# Machine-learning estimates

hexagonal BaZn3ScGaO7 in P63mc
functional: ML-DD-RSH-CAM with spin-orbit coupling
predicted Eg: 5.64 eV

Sc2Cu2Zn in I4/mmm
functional: ML-HSE06
predicted Eg: 0.00 eV

HfO2/Sb3Mo interface
functional: ML-r²SCAN
remark: a learned potential made the glass
W_sep (unrelaxed): 0.29 J m⁻²

monoclinic K2TiOSe2 in P2/c, calculated at 300 K
functional: ML-r²SCAN
lattice thermal conductivity κ_pure of isotopically pure material: 1.06 W/(m K)